Formula & Symmetry & System & Theory & Result \\
\hline
F-43m AlAs(110) on I4/mmm Ba2ZrS4(001) & - & - & ML-r2SCAN+rVV10 with HSE06 band edges & valence offset (film less substrate) 1.03 eV \\
Ca3La2Al3WN9 & P4/nmm & (100) surface, from the bulk band edges & ML-r2SCAN & ionization energy 3.40 eV \\
Fm-3m Rb2SnCl6(110) on C2/c BiVO4(010) & - & - & ML-r2SCAN+rVV10 with HSE06 band edges & valence offset (film less substrate) -0.70 eV \\
arsenic(II) sulfide (AsS) & P2$_1$/m & temperature: 300 & ML-r2SCAN+rVV10 & mean lattice thermal conductivity with one isotope of each element at 300 K by the Boltzmann equation in r2SCAN 1.29 W/(m K) \\